Surrogate-model predictions

Crystal & Theory & Work of separation [J/m²] \\
\hline
TaB(111) on Pa(110) & ML-predicted r²SCAN+rVV10 & 4.34 \\
Imma Zn2SnO4(010) [spinel (110)] on F-43m SiC(110) & ML-predicted r²SCAN+rVV10 & 4.63 \\